Compound & Space group & Functional & m*$_{DOS}$ (electrons) [m₀] \\
\hline
CsNa2ScSe3 & Pmmn & ML-r2SCAN+rVV10 & 3.4 \\
NiPt$_{2}$S$_{3}$ & I$\bar{4}$m2, No. 119 & ML-HSE06+SOC & 1.60 \\